Estimated by a model fitted to DFT

{"formula": "beta-trisilicon tetranitride", "case": "defect pair of a substitutional Sc impurity at the Si site and interstitial Cr", "xc": "surrogate HSE06", "binding energy (Sc_Si[0] + Cr_i[2+] ⇌ (Sc_Si–Cr_i)[2+], > 0 is attractive) [eV]": 1.94}
{"formula": "zinc blende carborundum", "case": "defect pair of a substitutional Bi impurity at the Si site and a substitutional Cl impurity at the C site", "xc": "ML-predicted HSE06", "remark": "shallow levels aren't counted", "(1+/0) CTL above the VBM [eV]": 2.13}
{"formula": "alpha-aluminum(III) oxide", "sg": "R-3c, No. 167", "case": "defect pair of an O-on-Al antisite and interstitial Cu", "xc": "ML-HSE06", "remark": "shallow levels aren't counted", "(4-/5-) CTL above the VBM [eV]": 8.06}
{"formula": "zinc blende gallium monophosphide", "sg": "F-43m, No. 216", "case": "defect pair of a substitutional Cu impurity at the Ga site and interstitial N", "xc": "estimated HSE06", "remark": "shallow levels aren't counted", "(2-/3-) CTL above the VBM [eV]": 2.11}
{"formula": "BN (boron nitride)", "sg": "F-43m, No. 216", "case": "defect pair of a substitutional O impurity at the N site and interstitial F", "xc": "ML-HSE06", "binding energy (EF at the CBM, > 0 is attractive) [eV]": 1.28}
{"formula": "α-quartz germanium(IV) oxide", "sg": "P3121, No. 152", "case": "defect pair of a substitutional Sn impurity at the Ge site and a substitutional Sr impurity at the Ge site", "xc": "ML-predicted HSE06", "binding energy (Sn_Ge[0] + Sr_Ge[2+] ⇌ (Sn_Ge–Sr_Ge)[2+], > 0 is attractive) [eV]": 0.43}
{"formula": "zircon-type hafnium(IV) silicate", "case": "defect pair of a substitutional C impurity at the O site and a substitutional F impurity at the O site", "xc": "ML-HSE06", "binding energy (C_O[2-] + F_O[1+] ⇌ (C_O–F_O)[1-], > 0 is attractive) [eV]": 1.62}
{"formula": "wurtzite aluminium nitride", "case": "defect pair of a substitutional C impurity at the Al site and a substitutional Nb impurity at the Al site", "xc": "ML-predicted HSE06", "remark": "shallow levels aren't counted", "(2-/3-) CTL above the VBM [eV]": 5.04}
{"formula": "alpha-quartz SiO2", "sg": "P3221", "case": "interstitial Cu next to interstitial K", "xc": "ML-HSE06", "binding energy (Cu_i[2+] + K_i[1+] ⇌ (Cu_i–K_i)[3+], > 0 is attractive) [eV]": -1.35}
{"formula": "rutile SnO2", "sg": "P42/mnm", "case": "In on Sn's site next to P on O's site", "xc": "ML-HSE06", "remark": "shallow levels aren't counted", "(4+/2+) CTL above the VBM [eV]": 1.59}
{"formula": "InGaZnO4", "sg": "P2/m", "case": "Cd on In's site next to W on In's site, an ordered alloy", "xc": "ML-predicted HSE06", "binding energy (EF at the CBM, > 0 is attractive) [eV]": 0.43}
{"formula": "bixbyite scandium sesquioxide", "case": "defect pair of a substitutional F impurity at the O site and a substitutional W impurity at the Sc site", "xc": "ML-predicted HSE06", "remark": "shallow levels aren't counted", "(1-/2-) CTL above the VBM [eV]": 5.07}
{"formula": "baddeleyite-type hafnium(IV) oxide", "case": "defect pair of a substitutional Al impurity at the Hf site and interstitial Ni", "xc": "ML-HSE06", "binding energy (Fermi level at the host's own trapped hole's level, > 0 is attractive) [eV]": 0.87}
{"formula": "bcc columbium", "case": "Nb-vacancy-assisted migration of Nb-site Se", "xc": "surrogate r²SCAN", "migration barrier [eV]": 1.15}
{"formula": "C", "sg": "Fd-3m", "case": "As on C's site next to interstitial Cu", "xc": "estimated HSE06", "binding energy (EF at midgap, > 0 is attractive) [eV]": -0.61}
{"formula": "BAs", "sg": "F-43m", "case": "Si migration by the interstitial mechanism, zinc-blende, charge +2", "xc": "estimated r²SCAN", "migration barrier [eV]": 1.49}
{"formula": "bixbyite In2O3", "sg": "Ia-3", "case": "Zn on In's site next to interstitial Li", "xc": "surrogate HSE06", "binding energy (Fermi level at the host's own trapped hole's level, > 0 is attractive) [eV]": -0.1}
{"formula": "monoclinic zirconium(IV) oxide", "case": "defect pair of a substitutional Ca impurity at the Zr site and a substitutional Cu impurity at the Zr site", "xc": "ML-predicted HSE06", "binding energy (neutral pair from neutral constituents, > 0 is attractive) [eV]": 1.13}
{"formula": "monoclinic gallium sesquioxide", "case": "defect pair of a substitutional Ge impurity at the Ga site and a substitutional P impurity at the O site", "xc": "ML-predicted HSE06", "remark": "shallow levels aren't counted", "(6+/4+) CTL above the VBM [eV]": 1.19}
{"formula": "diamond cubic elemental silicon", "case": "defect pair of interstitial C and interstitial Li", "xc": "ML-HSE06", "binding energy (C_i[1-] + Li_i[1+] + e⁻ ⇌ (C_i–Li_i)[1-], > 0 is attractive) [eV]": 1.3}
{"formula": "B4 zinc monoxide", "case": "defect pair of interstitial F and interstitial F", "xc": "ML-HSE06", "binding energy (neutral pair from neutral constituents, > 0 is attractive) [eV]": 1.67}
{"formula": "rock salt zirconium(III) nitride", "case": "N-vacancy-assisted migration of N-site Mn", "xc": "surrogate r²SCAN", "migration barrier [eV]": 3.88}
{"formula": "rutile (titanium(IV) oxide)", "case": "defect pair of a substitutional F impurity at the O site and a substitutional W impurity at the Ti site", "xc": "surrogate HSE06", "binding energy (F_O[1+] + W_Ti[0] ⇌ (F_O–W_Ti)[1+], > 0 is attractive) [eV]": 0.03}
{"formula": "fluorite calcium difluoride", "case": "defect pair of a substitutional Mn impurity at the Ca site and a Ca monovacancy", "xc": "surrogate HSE06", "binding energy (Mn_Ca[2+] + V_Ca[1-] ⇌ (Mn_Ca–V_Ca)[1+], > 0 is attractive) [eV]": 1.25}
{"formula": "rock salt magnesium monoxide", "case": "defect pair of a substitutional Ag impurity at the Mg site and a substitutional Al impurity at the Mg site", "xc": "ML-estimated HSE06", "remark": "shallow levels aren't counted", "(2+/1+) CTL above the VBM [eV]": 0.37}
{"formula": "CuAu-I ordered InGaAs2", "sg": "P-4m2, No. 115", "case": "defect pair of a substitutional Si impurity at the Ga site and a substitutional W impurity at the In site, ordered alloy structure", "xc": "ML-estimated HSE06", "binding energy (neutral pair from neutral constituents, > 0 is attractive) [eV]": -0.24}
{"formula": "rhombohedral lithium metatantalate", "case": "migration of the Pt interstitial, q=+2", "xc": "ML-predicted r²SCAN", "migration barrier [eV]": 1.95}
{"formula": "HfZrO4 (hafnium zirconate)", "sg": "Pc, No. 7", "case": "defect pair of a Hf-on-Zr antisite and a substitutional Zn impurity at the Hf site, ordered alloy structure", "xc": "ML-predicted HSE06", "binding energy (Hf_Zr[0] + Zn_Hf[1+] ⇌ (Hf_Zr–Zn_Hf)[1+], > 0 is attractive) [eV]": 0.25}
{"formula": "germanium-I", "case": "defect pair of an I substitutional and interstitial F", "xc": "ML-estimated HSE06", "binding energy (I_Ge[2+] + F_i[1-] ⇌ (I_Ge–F_i)[1+], > 0 is attractive) [eV]": 0.88}
{"formula": "hexagonal La2O3", "sg": "P-3m1", "case": "Al on La's site next to interstitial Li", "xc": "estimated HSE06", "binding energy (Al_La[1-] + Li_i[0] ⇌ (Al_La–Li_i)[1-], > 0 is attractive) [eV]": 0.63}
{"formula": "molybdenite (moly disulfide)", "sg": "P63/mmc, No. 194", "case": "defect pair of a substitutional Ta impurity at the Mo site and a substitutional Zn impurity at the Mo site", "xc": "ML-estimated HSE06", "binding energy (Ta_Mo[1-] + Zn_Mo[2-] ⇌ (Ta_Mo–Zn_Mo)[3-], > 0 is attractive) [eV]": -0.89}
{"formula": "α-gallium mononitride", "case": "defect pair of a substitutional Sc impurity at the Ga site and interstitial O", "xc": "surrogate HSE06", "binding energy (Sc_Ga[0] + O_i[1+] ⇌ (Sc_Ga–O_i)[1+], > 0 is attractive) [eV]": 0.5}